Values estimated by a neural network for possibly hypothetical materials (not calculations)

We ran ML-r2SCAN with HSE06 band edges on Ta2AlC on α-Ga2O3(0001) (remark: this method failed a lab check) and found that its p-type SBH is 4.65 eV.
We ran ML-r2SCAN with HSE06 band edges on the interface between Co2Si and H-terminated diamond (001) (remark: this method failed a lab check) and found that its p-type SBH is 0.31 eV.
We ran ML-r2SCAN with HSE06 band edges on the interface between GdSi and Ge (110) (remark: this method failed a lab check; 4f levels left out) and found that its p-type SBH is 0.15 eV.
When the interface between ZrC and diamond (001) is calculated with ML-r2SCAN with HSE06 band edges (remark: this method failed a lab check), the p-type SBH is 1.16 eV.
We ran ML-r2SCAN with HSE06 band edges on the interface between TiCu2Al and AlSb (001) (remark: this method failed a lab check) and found that its p-type SBH is 0.68 eV.
We ran ML-r2SCAN with HSE06 band edges on Sm on SiGe(001) (remark: this method failed a lab check; 4f levels left out) and found that its p-type SBH is 0.76 eV.
When the interface between YIn3 and Si (001) is calculated with ML-r2SCAN with HSE06 band edges (remark: this method failed a lab check), the p-type SBH is 1.00 eV.
When the interface between IrSn2 and F-terminated diamond (111) is calculated with ML-r2SCAN with HSE06 band edges (remark: this method failed a lab check), the p-type SBH is 4.41 eV.
We ran ML-r2SCAN with HSE06 band edges on the interface between PtSn and 3C-SiC (110) (remark: this method failed a lab check) and found that its p-type SBH is 1.51 eV.
When the interface between GdSi2 and InGaP2 (001) is calculated with ML-r2SCAN with HSE06 band edges (remark: this method failed a lab check; 4f levels left out), the p-type SBH is 1.02 eV.
When the interface between Zr3Si2 and Ga2AsSb (110) is calculated with ML-r2SCAN with HSE06 band edges (remark: this method failed a lab check), the p-type SBH is 0.33 eV.
We ran ML-r2SCAN with HSE06 band edges on the interface between Sc2Pt and SiGe (001) (remark: this method failed a lab check) and found that its p-type SBH is 0.69 eV.
When YZn on GaAs(001) is calculated with ML-r2SCAN with HSE06 band edges (remark: this method failed a lab check), the p-type SBH is 0.95 eV.
When Hf5Ga3 on AlGaN2(0001) is calculated with ML-r2SCAN with HSE06 band edges (remark: this method failed a lab check), the p-type SBH is 3.20 eV.
When the interface between Y2Au and AlSb (110) is calculated with ML-r2SCAN with HSE06 band edges (remark: this method failed a lab check), the p-type SBH is 0.88 eV.
When the interface between Ta2Si and diamond (001) is calculated with ML-r2SCAN with HSE06 band edges (remark: this method failed a lab check), the p-type SBH is 1.34 eV.